# Predictions of a model fitted to DFT for possibly hypothetical materials (not simulated directly)

ML-r2SCAN+rVV10 predicts that orthorhombic Dy₃Sn₄Zn₂ [Pnma] has a shear modulus of 40.7 GPa.